Machine-learning estimates, not calculations

ML-HSE06 gives La migration by the interstitial mechanism in Si (space group Fd-3m) (diamond-cubic, charge +1) a rate-limiting migration barrier of 1.72 eV.

ML-predicted HSE06 predicts that a complex of Fe on the In site and substitutional Nb on the Ga sublattice in CuAu-I ordered InGaAs2 (an ordered alloy) has a binding energy evaluated at the conduction band's bottom of 0.17 eV.

estimated HSE06 predicts that the nearest-neighbour configuration of substitutional Mo on the Hf site and substitutional Mg on the Hf site in polar orthorhombic HfO2 has a binding energy (positive if they attract) (Mg_Hf(-2) + Mo_Hf(+1) → Mg_Hf–Mo_Hf(-1)) of 0.54 eV.

ML-estimated r2SCAN gives O atom at an interstitial site in the +2 charge state in GaN (space group P63mc) (wurtzite) a migration barrier of 2.17 eV.